ML estimates (not first-principles results):

1. La₂Mg₁₀P₃Pt₂Au₁₂ in P2₁/m: ML-DFT (r2SCAN) interband contribution to ε2 at 0.75 eV 52
2. intermetallic Zr₅Co₄Ga in P4/mmm: ML-DFT (r2SCAN) product of resistivity and electron mean free path along the most favourable axis 17.5 ×10⁻¹⁶ Ω m²
3. a-Si₀.₆₆Al₀.₁₉Ge₀.₁₅O₁.₉₀₅: ML-r2SCAN with HSE06's shift (remark: a learned potential made the glass; this method failed a lab check) index of refraction at 633 nm 1.508
4. intermetallic Cu₃Sn₄ in C2/m: ML-DFT (r2SCAN) largest principal value of ωp 7.47 eV
5. Sc₄AsTe₃ in Cmmm: ML-r2SCAN+rVV10 cohesion energy 4.83 eV per atom
6. a-Se₂₀Ta₂Te₇₈: ML-r2SCAN+rVV10 (remark: a learned potential made the glass) average CN 2.3
7. Y3AlSi2 in Imma: ML-DFT (r2SCAN) lightness in the CIE L*a*b* color space 73.6
8. SrCaZnCl₆ (strontium calcium zinc chloride) in P1̄: ML-DFT (r2SCAN) electron polaron effective mass 1.04 m_e
9. Zr6Ge in P31m: ML-DFT (r2SCAN) D_calc 6.59 g/cm^3
10. Fd-3m LaNi2(111) on P-4m2 AlGaAs2(112) [zincblende (110)], fit 2: ML-r2SCAN+rVV10 with HSE06 band edges (remark: this method failed a lab check) p-SBH 0.88 eV
11. Cr2Ni9Ag in P4/mmm: ML-DFT (r2SCAN) elastic constant C33 253 GPa
12. Y₂Sc₂Bi₂P (yttrium scandium bismuth phosphide) in I4/mmm: ML-r2SCAN+rVV10 reflectance at a wavelength of 550 nm 38.4 %
13. LaZnAsO in P4/nmm, Mg_La defect: ML-hybrid DFT (HSE06) (remark: further charges may be stable) trap depth Ec − Et (-/0) 1.30 eV
14. BiCu3O4 in Pbcm: ML-r2SCAN+rVV10 hole density-of-states effective mass 5.4 m_e
15. Mg6SnSe2S6 in R3: ML-r2SCAN+rVV10 highest Γ-point LO phonon wavenumber 404 cm-1
16. intermetallic MgPdZn in Cmcm: ML-DFT (r2SCAN) lowest plasma frequency ωp 5.61 eV
17. Sr₂B₃Sb(PO₄)₆ in R3: ML-r2SCAN+U elastic constant C11 128 GPa
18. Pa₄P₃ (protactinium phosphide) in R3̄m: ML-r2SCAN+rVV10 reflectance dip wavelength 476 nm
19. intermetallic ZnTa₅Mn₆ in Cmmm: ML-DFT (r2SCAN) product of resistivity and electron mean free path along the most favourable axis 12.5 ×10⁻¹⁶ Ω m²
20. Ag₂Ga₂O₃Se in C2, at T = 300 K: ML-r2SCAN+rVV10 lattice thermal conductivity κL for 100 nm grains 0.88 W/(m K)
21. intermetallic BaAg₂Ga₂ in I4/mmm: ML-DFT (r2SCAN) longitudinal elastic wave velocity (vl) 3.31 km s⁻¹
22. Fm-3m TiN(100) on P-31m CaAs2O6(10-12): ML-r2SCAN+rVV10 with HSE06 band edges (remark: this method failed a lab check) p-SBH 4.63 eV
23. KLiMgO2 in C2/m: ML-r2SCAN with spin–orbit coupling conduction-band spin splitting 0.0 meV
24. intermetallic Ba₃Sc₂Pd₂₀ in C2/m: ML-DFT (r2SCAN) hyperbolic bandwidth 0.000 eV